Machine-learning estimates, not calculations

Calculations on Pm-3m PrHg(110) on R3m MoS2(0001) with ML-estimated r2SCAN+rVV10 (remark: this method failed a lab check: work of separation) yield a work of separation per unit area of 1.08 J/m2.
With ML-estimated r2SCAN+rVV10, we obtain for Pm-3m TiIr3(100) on P63/mmc Zr(10-10) a work of separation per unit area of 5.85 J/m2.